Surrogate-model predictions

Pnma TaVO5(100) on P42/mnm TiO2(101)
functional: estimated r²SCAN+rVV10
W_sep: 0.5 J m-2